Rough figures, taken from calculations and perturbed at random

α-Al2O3, vacancy on the Al sublattice and substitutional Zn on the Al site side by side by approximate HSE06 (remark: Zn_Al–v_Al(+2) can rearrange into a lower defect; Zn_Al–v_Al can rearrange into a lower defect; v_Al(+2) can rearrange into a lower defect; the host may rearrange around v_Al(+2); v_Al can rearrange into a lower defect) → binding energy (positive if they attract) (Zn_Al(0) + v_Al(+2) → Zn_Al–v_Al(+2)) -0.33 eV
hexagonal La2O3 (space group P-3m1), complex of Zr in place of one La atom and a vacancy on the La site by approximate HSE06 (remark: the host may rearrange around Zr_La–v_La(0)) → transition level above valence band (0/-2) 1.54 eV
ferroelectric orthorhombic HfO2, nearest-neighbour pair of the N_O substitutional defect and the Sr-on-Hf substitution by approximate HSE06 → neutral binding energy 2.24 eV
bixbyite Y2O3, Y vacancy by approximate HSE06 → location of ε(0/-3) above the valence band edge 1.6 eV
anatase TiO2, nitrogen substituting for oxygen by approximate HSE06 → location of ε(+5/-1) above the valence band edge 2.56 eV
wurtzite ZnO (space group P63mc), nearest-neighbor pair of Na substituting for Zn and substitutional Ag on the Zn sublattice by approximate HSE06 → thermodynamic charge transition level (-1/-2) from the valence band 2.25 eV
wurtzite BeO, vacancy of Be next to a vacancy of O by approximate HSE06 → binding energy (positive if they attract) (v_Be(0) + v_O(+2) → v_Be–v_O(+2)) 1.65 eV
4H-SiC, complex of an As_Si substitution and a vacant Si site by approximate HSE06 (remark: As_Si–v_Si can rearrange into a lower defect) → (-1/-2) level measured from the valence band maximum 2.9 eV